Predictions of a model fitted to DFT for real and hypothetical materials.

We ran an ML model of a dielectric-dependent hybrid with spin–orbit coupling on the BaHf0.25Ti0.75O3–KNbO3 heterointerface, (001) orientation, at the in-plane lattice constant of YInO3 (remark: this method failed a lab check) and found that its band offset VBM(BaHf0.25Ti0.75O3) − VBM(KNbO3) is -0.12 eV.
We ran ML-DFT-r2SCAN on the (0001) surface of Ca2Cu5Zn12 in R-3m and found that its workfunction is 3.47 eV.
We ran ML-DFT-r2SCAN on Mg2Au3 in I4/mmm and found that its heat of formation is -0.53 eV atom⁻¹.
We ran ML-DFT-HSE06 on BaLuYSn2Se in Pmmn and found that its predicted energy band gap is 0.00 eV.
When the tetragonal SnO2(101)/cubic CuCl(110) heterojunction is calculated with ML-r2SCAN+rVV10 with HSE06 band edges, the band offset VBM(SnO2) − VBM(CuCl) is -2.26 eV.
We ran ML-r2SCAN+rVV10 with HSE06 band edges on the rhombohedral RbHoS2(0001)/tetragonal AgGaS2(101) heterojunction (remark: 4f levels left out) and found that its band offset VBM(RbHoS2) − VBM(AgGaS2) is 1.86 eV.
When the Hf(0001)/Sr-terminated SrHfO3(010) (orthorhombic perovskite type) interface is calculated with ML-r2SCAN+rVV10 (remark: this method failed a lab check), the W_sep is 1.44 J/m^2.
We ran ML-DFT-r2SCAN on Cu2MnSbTe4 (102) in No. 121 and found that its surface energy is 0.28 J/m^2.
We ran ML-r2SCAN+rVV10 on Mg3O(OH)4 in P-3m1 and found that its heat of formation is -2.09 eV atom⁻¹.
We ran ML-r2SCAN+rVV10 with HSE06 band edges on the cubic La(111)/hexagonal CdS(11-20) contact (remark: this method failed a lab check) and found that its Schottky barrier to the conduction band is -0.09 eV.
We ran ML-DFT-HSE06 on C5H6S4 in No. 174 and found that its optical dielectric constant is 3.29.
When AsRhSi3 (001) in No. 123 is calculated with ML-DFT-r2SCAN, the surface energy is 0.73 J/m^2.